Within ML-r2SCAN+rVV10, calcium (111)/rutile-structured silica (110) (remark: this method failed a lab check) is found to have a work of separation W_sep of 2.01 J m-2.